# Output of a DFT surrogate for materials that may not exist

According to ML-DFT (r2SCAN), Zn2Co3Ti2 (No. 166) has a cohesive energy (E_coh) of 3.99 eV/atom. According to ML-DFT (r2SCAN), CaTaO3 (Pnma) has a cohesive energy (E_coh) of 6.80 eV/atom. According to ML-DFT (r2SCAN), Zr2GaRh (Pmn21) has a cohesive energy (E_coh) of 5.67 eV/atom. According to ML-DFT (r2SCAN), SnTi3SrBC2 (No. 14) has a cohesive energy (E_coh) of 5.72 eV/atom. At the ML-DFT (r2SCAN) level, Ag5Rh (No. 12) shows a cohesive energy (E_coh) of 3.16 eV/atom. According to ML-DFT (r2SCAN), InZnBa6 (No. 139) has a cohesive energy (E_coh) of 2.19 eV/atom. At the ML-DFT (r2SCAN) level, Nb9ZrBa4O18 (No. 123) shows a cohesive energy (E_coh) of 6.72 eV/atom. At the ML-DFT (r2SCAN) level, ordered Sr0.25Ca1.75Cu2Si0.875Ge0.125 (No. 2) shows a cohesive energy (E_coh) of 3.65 eV/atom. According to ML-DFT (r2SCAN), Sn3Ni4Sc2 (No. 64) has a cohesive energy (E_coh) of 4.47 eV/atom. At the ML-DFT (r2SCAN) level, Tm4TeSeO12 (No. 150) shows a cohesive energy (E_coh) of 5.79 eV/atom. At the ML-r2SCAN+rVV10 level, Zr6Sb2C5 (No. 166) shows a cohesive energy (E_coh) of 7.09 eV/atom. At the ML-r2SCAN+rVV10 level, BaCdGeO4 (Ama2) shows a cohesive energy (E_coh) of 4.88 eV/atom.